Estimates, from a fitted model

# ML-estimated atomic volume Ω [Å³ per atom]; ML-estimated bulk modulus [GPa]; ML-estimated energy of formation [eV/atom]
monoclinic F8 H1 K3 Pt1 [No. 15] = 14.95 27 -2.38
In$_2$H$_7$C$_{14}$N$_{10}$ = 14.10 11 0.27
Sr$_{0.06}$Fe$_{0.94}$Sb$_2$ = 20.7 90 -0.12
Ba2 Br2 C4 Fe1 O4 = 20.6 32 -1.55
Ba1 F3 K1 = 20.4 40 -3.67
hexagonal Ba5 Na2 O15 W3 [No. 186] = 14.53 90 -2.83
Ag1 Ga1 I3 = 36.2 15 -0.53
H$_8$PtC$_3$SeBr = 12.22 14 -0.14